formula; functional; remark; Young's modulus E [GPa]
amorphous Al60Nb40 oxide; ML-r²SCAN+rVV10; a learned potential made the glass; 116
amorphous La39W34Ga23Si4 oxide; ML-r²SCAN+rVV10; a learned potential made the glass; 59
amorphous lanthanum hafnium oxide (Hf/(La+Hf) = 0.16); ML-r²SCAN+rVV10; a learned potential made the glass; 85
amorphous SiYAlOx (Si:Y:Al = 63:23:14); ML-r²SCAN+rVV10; a learned potential made the glass; 82
amorphous Bi-Ca-Si-O-N (cation ratio Bi:Ca:Si = 35:34:31, N/(N+O) = 0.64); ML-r²SCAN+rVV10; a learned potential made the glass; 74
amorphous As30Ge37Se33; ML-r²SCAN+rVV10; a learned potential made the glass; 33.0
amorphous Sc58Lu22Y11Al9 oxynitride with 11% N; ML-r²SCAN+rVV10; a learned potential made the glass; 130
amorphous Co–Ti–Ba (74 at.% Co, 16 at.% Ti and 10 at.% Ba); ML-r²SCAN; "a learned potential made the glass; the modulus is about 15% above a fully relaxed glass's"; 82
amorphous Fe–Zr–Nb–B (64 at.% Fe, 22 at.% Zr, 4 at.% Nb and 10 at.% B); ML-r²SCAN; "a learned potential made the glass; the modulus is about 15% above a fully relaxed glass's"; 119
amorphous La-Zr-O-N (cation ratio La:Zr = 53:47, N/(N+O) = 0.42); ML-r²SCAN+rVV10; a learned potential made the glass; 94
amorphous Si0.233N0.767:H (27 at.% H, mass density 2.342 g cm⁻³); ML-r²SCAN+rVV10; a learned potential made the glass; 137
amorphous In–Ge (63 at.% In and 37 at.% Ge); ML-r²SCAN+rVV10; a learned potential made the glass; 47.1
amorphous Ni–Si–P (61 at.% Ni, 19 at.% Si and 20 at.% P); ML-r²SCAN; "a learned potential made the glass; the modulus is about 15% above a fully relaxed glass's"; 137
amorphous BaLaOx (Ba:La = 60:40); ML-r²SCAN+rVV10; a learned potential made the glass; 45.4
amorphous C46Sc35H19 at 2.324 g/cm³; ML-r²SCAN+rVV10; a learned potential made the glass; 163
amorphous Al53La25Si22 oxide; ML-r²SCAN+rVV10; a learned potential made the glass; 97
amorphous Ti–N (67 at.% Ti and 33 at.% N); ML-r²SCAN; "a learned potential made the glass; the modulus is about 15% above a fully relaxed glass's"; 194
amorphous Al72Hf23Y5 oxide; ML-r²SCAN+rVV10; a learned potential made the glass; 153
amorphous Zn67As33 oxide; ML-r²SCAN+rVV10; a learned potential made the glass; 77
amorphous As–Sb–Te (18 at.% As, 37 at.% Sb and 45 at.% Te); ML-r²SCAN+rVV10; a learned potential made the glass; 22.6
amorphous Sb20Ge54Te26; ML-r²SCAN+rVV10; a learned potential made the glass; 41.5
amorphous Co–Cr–Zr (59 at.% Co, 22 at.% Cr and 19 at.% Zr); ML-r²SCAN; "a learned potential made the glass; the modulus is about 15% above a fully relaxed glass's"; 122
amorphous Zr–Si–H (16 at.% Zr, 81 at.% Si and 3 at.% H, mass density 2.435 g cm⁻³); ML-r²SCAN+rVV10; a learned potential made the glass; 120
amorphous Ga–Te–Se (5 at.% Ga, 16 at.% Te and 79 at.% Se); ML-r²SCAN+rVV10; a learned potential made the glass; 14.6